Estimated by a model fitted to DFT

ML-r²SCAN+rVV10 gives TaB$_2$ (10-11) [P6/mmm] deposited on Ti$_2$GaC (0001) [P6$_3$/mmc] an interface separation energy of 4.67 J m⁻².
ML-r²SCAN+rVV10 gives AuSn$_4$ (001) [Ccce] deposited on Ti$_2$O (10-10) [P-3m1] an interface separation energy of 3.02 J m⁻².
ML-r²SCAN+rVV10 predicts that Pm-3n Nb3Pt(110) on Fm-3m CoSi2(110) has an interface separation energy of 4.58 J m⁻².
ML-r²SCAN+rVV10 predicts that FeNi (101) [P4/mmm] deposited on OsP$_2$ (001) [Pnnm] (remark: this method failed a lab check: work of separation) has an interface separation energy of 3.51 J m⁻².
ML-r²SCAN+rVV10 predicts that Pt$_2$Si (112) [I4/mmm] deposited on Pt$_2$Ge (10-11) [P-62m] has an interface separation energy of 2.84 J m⁻².
ML-r²SCAN+rVV10 gives ScAl$_3$ (111) [Pm-3m] deposited on PtSe$_2$ (0001) [P-3m1] an interface separation energy of 0.96 J m⁻².
ML-r²SCAN+rVV10 predicts that YbHg (100) [Pm-3m] deposited on ZnCl$_2$ (100) [Pna2$_1$] (remark: this method failed a lab check: work of separation) has an interface separation energy of 1.75 J m⁻².
ML-r²SCAN+rVV10 predicts that PtGe (001) [Pnma] deposited on CoAsS (010) [Pca2$_1$] (remark: this method failed a lab check: work of separation) has an interface separation energy of 1.53 J m⁻².